These calculated values have been blurred a little, so none is exact.

In the case of B on Si's site next to N on O's site in HfSiO4 (I41/amd), the metastable acceptor ionization energy (-/0) from approximate r2SCAN is about 1.92 eV.
Estimated metastable (2+/3+) defect level above the top of the valence band for the C–F complex (C_O–Fᵢ) in low quartz (SiO₂) (remark: C_O–F_i(+3) can rearrange into a lower defect; C_O–F_i(+3) may not be converged; C_O–F_i can rearrange into a lower defect; the host may rearrange around C_O–F_i(+3)) (approximate r2SCAN): about 0.70 eV.
Here the metastable (2+/3+) defect level above the top of the valence band for the Sn–Sn complex (Sn_Zn–Sn_Zn) in ZnO is given by approximate PBE0 as 1.70 eV.
The approximate HSE06 value of the metastable (3-/2-) defect level above the top of the valence band for C on O's site next to Ta on Hf's site in HfO2 (Pca21) is about 5.14 eV.
The value we adopt for the approximate r2SCAN metastable (2-/-) defect level above the top of the valence band of the S–vacancy complex (S_N–V_N) in BN (F4̄3m, cubic) (remark: S_N–v_N(-2) can rearrange into a lower defect; S_N–v_N(-2) has rearranged away from the named sites; S_N–v_N can rearrange into a lower defect) is about 3.6 eV.
The value we adopt for the approximate r2SCAN metastable (3-/2-) defect level above the top of the valence band of Sc vacancy in cubic Sc2O3 (Ia-3) is about 0.6 eV.
For Li on Ga's site next to Li on Ga's site in β-Ga2O3 (C2/m), the metastable (2-/-) defect level above the top of the valence band at the approximate HSE06 level of theory is 2.09 eV.
Note that the approximate PBE0 metastable (0/+) defect level above the top of the valence band for a N-on-O substitution in hexagonal La₂O₃ (P3̄m1, trigonal) is about 2.2 eV.
